Surrogate-model predictions:

Compound & Symmetry & Theory & Resistivity–mean free path product (ρλ) [×10⁻¹⁶ Ω m²] \\
\hline
NiZrSe5 & I4/mmm & ML-r2SCAN+rVV10 & 30.5 \\
LaIr$_{2}$O$_{6}$ & P4$_{2}$/mnm, #136 & ML-r2SCAN+U & 58.7 \\
CuFe4Pd5 & P4/mmm & ML-r2SCAN meta-GGA & 8.9 \\
CaAu$_{2}$Ga$_{2}$ & I4/mmm, #139 & ML-r2SCAN meta-GGA & 10.9 \\
Al$_{6}$V$_{12}$Ge$_{3}$Pt$_{2}$ & Pnma, #62 & ML-r2SCAN meta-GGA & 33.2 \\
CoNbMo$_{2}$Se$_{8}$ & Pmm2, #25 & ML-r2SCAN+rVV10 & 110 \\
Fe2As3Te & Pm & ML-r2SCAN meta-GGA & 38.2 \\
Hf$_{3}$Pd$_{4}$Ga$_{2}$Si$_{2}$ & Immm, #71 & ML-r2SCAN meta-GGA & 21.8 \\
Sc$_{2}$Pt$_{3}$Cr$_{4}$ & Cmce, #64 & ML-r2SCAN meta-GGA & 28.9 \\
Ag$_{8}$CuSi$_{2}$ & C2/m, #12 & ML-r2SCAN meta-GGA & 14.1 \\
Cu$_{3}$ZnAl & Cmcm, #63 & ML-r2SCAN meta-GGA & 8.7 \\
YZn$_{9}$In$_{2}$ & R-3m, #166 & ML-r2SCAN meta-GGA & 15.0 \\